# Learned estimates of DFT results (not first-principles results)

Formula	Symmetry	Method	Colour CIELAB (L*)
ZrAuHf	P6̄m2	ML-r2SCAN	79.9
Mg3Zn11Cu5Bi	Pmm2	ML-r2SCAN	89.2
Bi₃NiO	Pnma	ML-r2SCAN	77.4
BaRh2Sn	Pmmn	ML-r2SCAN	76.2
RhZn₂Hf₆	P6̄2m	ML-r2SCAN	77.5
SnAu₆Sb	P4/mmm	ML-r2SCAN	85.9
BaHf₃Zr₁₂	C222₁	ML-r2SCAN	80.9
Ca₂MgIr₃Ga₄	P4̄m2	ML-r2SCAN	81.5
La₂ZnN₂	I4/mmm	ML-r2SCAN	54.5
Mg₂Ag₃Ga₂	C2/m	ML-r2SCAN	86.3
GaLa₂Co	Cmcm	ML-r2SCAN	79.2
Cu3Ta2V7	Immm	ML-r2SCAN	80.6
Pd3Ni	Cmmm	ML-r2SCAN	86.8
LaCoGe₂	Cmcm	ML-r2SCAN	71.4
Mg₆Mn₅	P2₁/c	ML-r2SCAN	85.0
Sr₂Pt₄ZnGa₃	P4̄m2	ML-r2SCAN	81.6